ML-r2SCAN+rVV10 predicts that amorphous Si76Ca12Y12 oxynitride with 33% N (remark: a learned potential made the glass) has a formation energy of -2.45 eV/atom.